Fr8KMo5F24 in Cc was studied in ML-r2SCAN+U shifted to the HSE06 gap, where its nc(589 nm) equals 1.61.
ScGeS3 in P-31m was studied in ML-r2SCAN+rVV10 shifted to the HSE06 gap, where its nc(589 nm) equals 2.63.
Mo5Tl9Rb6Br5F25 in P2_1 was studied in ML-r2SCAN+U shifted to the HSE06 gap, where its nc(589 nm) equals 1.87.
K3Rb2Ag20F25 in Cmce was studied in ML-r2SCAN shifted to the HSE06 gap, where its nc(589 nm) equals 1.90.
Within ML-r2SCAN shifted to the HSE06 gap, PuBiBaO6 in P-31c is found to have a nc(589 nm) of 2.16.
Ca17H16O in P2_1 was studied in ML-r2SCAN+rVV10 shifted to the HSE06 gap, where its nc(589 nm) equals 2.53.
Within ML-r2SCAN shifted to the HSE06 gap, BiGaRh2V2 in I-42d is found to have a nc(589 nm) of 5.91.
Within ML-r2SCAN shifted to the HSE06 gap, Rb2Sc4Al4Cd6Se3S11 in Pm is found to have a nc(589 nm) of 2.80.
Within ML-r2SCAN+rVV10 shifted to the HSE06 gap, HgCuPCl in P2_1/c is found to have a nc(589 nm) of 3.09.
Na2ZnSBr2 in Cmc21 was studied in ML-r2SCAN+rVV10 shifted to the HSE06 gap, where its nc(589 nm) equals 1.85.
AlNaSiO4 in Pbcn was studied in ML-r2SCAN shifted to the HSE06 gap, where its nc(589 nm) equals 1.53.
FrAs2Se3 in Pnma was studied in ML-r2SCAN+rVV10 shifted to the HSE06 gap, where its nc(589 nm) equals 3.20.
Within ML-r2SCAN shifted to the HSE06 gap with spin–orbit coupling, Rb3BiAs2S8 in P-3m1 is found to have a nc(589 nm) of 2.61.
Within ML-r2SCAN+rVV10 shifted to the HSE06 gap, AlHo3Te6 in Cmc2_1 is found to have a nc(589 nm) of 3.49.
CuK4Br6 in P4/mnc was studied in ML-r2SCAN+rVV10 shifted to the HSE06 gap, where its nc(589 nm) equals 1.87.
Within ML-r2SCAN+rVV10 shifted to the HSE06 gap, LaBaAsTe in R3m is found to have a nc(589 nm) of 3.32.
Pb2H8Cl6CuNZr in P2_1/c was studied in ML-r2SCAN+rVV10 shifted to the HSE06 gap, where its nc(589 nm) equals 2.04.
AsBiS3 in Ima2 was studied in ML-r2SCAN+rVV10 shifted to the HSE06 gap, where its nc(589 nm) equals 3.42.
Within ML-r2SCAN+rVV10 shifted to the HSE06 gap, CdAlSbSe in R3m is found to have a nc(589 nm) of 3.16.
Within ML-r2SCAN+U shifted to the HSE06 gap, Cr5Ag2P4W2O24 in P2_1/c is found to have a nc(589 nm) of 2.08.
Within ML-r2SCAN+rVV10 shifted to the HSE06 gap, LiScMgBr6 in P312 is found to have a nc(589 nm) of 1.95.
V4NiK2O12 in P-42_1m was studied in ML-r2SCAN+U shifted to the HSE06 gap, where its nc(589 nm) equals 1.98.
C5H4AgZr2O6Ir in P2_1/c was studied in ML-r2SCAN+rVV10 shifted to the HSE06 gap, where its nc(589 nm) equals 2.13.
RuNa2Cl5F in I4mm was studied in ML-r2SCAN+rVV10 shifted to the HSE06 gap, where its nc(589 nm) equals 1.97.